Rough figures, taken from calculations and perturbed at random.

For reference, the approximate DFT-HSE06 metastable triple donor level (3+/2+) above E_v for N on O's site next to interstitial H in cubic Sc2O3 (Ia-3) is 1.32 eV.
Modelling silicon incorporated on the gallium sublattice neighboring oxygen incorporated on the phosphorus sublattice (SiGa–OP) in cubic GaP with approximate DFT-r2SCAN, one finds that the metastable donor level (+/0) above E_v is about 0.39 eV.
The metastable transition level (5+/4+) above E_v for N on O's site in HfZrO4 (Pc, an ordered alloy) (remark: the host may rearrange around N_O(+5); N_O(+5) may not be converged), according to approximate DFT-r2SCAN, is 0.24 eV.
With the approximate DFT-HSE06 functional, the metastable double donor level (2+/+) above E_v for a hydrogen interstitial defect neighboring boron incorporated on the beryllium sublattice (H(i)–B(Be)) in wurtzite BeO works out to about 5.06 eV.
Approximate DFT-r2SCAN | yttrium incorporated on the hafnium sublattice neighboring fluorine incorporated on the oxygen sublattice (YHf–FO) in HfZrO4 (Pc, long-range-ordered alloy) | metastable double acceptor level (-/2-) above E_v | 4.65 eV
The approximate DFT-r2SCAN metastable donor level (+/0) above E_v for silicon incorporated on the boron sublattice neighboring carbon incorporated on the boron sublattice (SiB–CB) in BN (F-43m) is about 2.87 eV.
Within approximate DFT-r2SCAN, the metastable donor level (+/0) above E_v for a hydrogen interstitial defect neighboring tantalum incorporated on the hafnium sublattice (H(i)–Ta(Hf)) in baddeleyite-type HfO2 comes to about 2.08 eV.
Evaluating the metastable acceptor ionization energy (0/-) for an oxygen vacancy neighboring nitrogen incorporated on the oxygen sublattice (VO–NO) in tetragonal SnO with approximate DFT-HSE06 gives 0.3 eV.
The value we adopt for the approximate DFT-HSE06 metastable donor level (+/0) above E_v of a cadmium vacancy neighboring gallium incorporated on the cadmium sublattice (VCd–GaCd) in zinc blende CdTe is 0.23 eV.
What does approximate DFT-HSE06 give for the metastable acceptor ionization energy (0/-) of yttrium incorporated on the lanthanum sublattice neighboring fluorine incorporated on the oxygen sublattice (YLa–FO) in hexagonal La2O3 (P-3m1)? about 4.71 eV.
